At the ML-r²SCAN+rVV10 with HSE06 band edges level, the Pb (111)–single-layer TiS₃ interface (remark: this method failed a lab check) shows an electron barrier of 0.19 eV.
At the ML-r²SCAN+rVV10 with HSE06 band edges level, the Cu (100)–single-layer GaS interface (remark: this method failed a lab check) shows an electron barrier of 0.59 eV.
According to ML-r²SCAN+rVV10 with HSE06 band edges, monolayer ZrS2 on Mo(110) (remark: this method failed a lab check) has an electron barrier of 0.55 eV.
According to ML-r²SCAN+rVV10 with HSE06 band edges, the ZrSiTe–single-layer PtTe₂ interface (remark: this method failed a lab check) has an electron barrier of 0.95 eV.
At the ML-r²SCAN+rVV10 with HSE06 band edges level, monolayer α-In2Se3 (octahedral In down) on Pd(111) (remark: this method failed a lab check) shows an electron barrier of -0.20 eV.
According to ML-r²SCAN+rVV10 with HSE06 band edges, the VN (100)–single-layer PtSe₂ interface (remark: this method failed a lab check) has an electron barrier of 0.52 eV.
At the ML-r²SCAN+rVV10 with HSE06 band edges level, monolayer PtSe2 on Ni(100) (remark: this method failed a lab check) shows an electron barrier of 1.11 eV.
At the ML-r²SCAN+rVV10 with HSE06 band edges level, the NbN (100)–single-layer BiOBr interface (remark: this method failed a lab check) shows an electron barrier of -0.77 eV.
According to ML-r²SCAN+rVV10 with HSE06 band edges, the Sb (0001)–single-layer BiOI interface (remark: this method failed a lab check) has an electron barrier of -0.25 eV.
According to ML-r²SCAN+rVV10 with HSE06 band edges, monolayer BiOBr on Ta(110) (remark: this method failed a lab check) has an electron barrier of -0.63 eV.
According to ML-r²SCAN+rVV10 with HSE06 band edges, the Au (111)–single-layer PtS₂ interface (remark: this method failed a lab check) has an electron barrier of 0.85 eV.
According to ML-r²SCAN+rVV10 with HSE06 band edges, the VS₂–single-layer PtTe₂ interface (remark: this method failed a lab check) has an electron barrier of 0.91 eV.
At the ML-r²SCAN+rVV10 with HSE06 band edges level, the VN (100)–single-layer PtS₂ interface (remark: this method failed a lab check) shows an electron barrier of 0.65 eV.
At the ML-r²SCAN+rVV10 with HSE06 band edges level, the TiN (100)–single-layer SnSe₂ interface (remark: this method failed a lab check) shows an electron barrier of 0.01 eV.
According to ML-r²SCAN+rVV10 with HSE06 band edges, monolayer MoSSe (S side down) on NiTe2 (remark: this method failed a lab check) has an electron barrier of 0.40 eV.
At the ML-r²SCAN+rVV10 with HSE06 band edges level, the Re (0001)–single-layer PdS₂ interface (remark: this method failed a lab check) shows an electron barrier of 0.92 eV.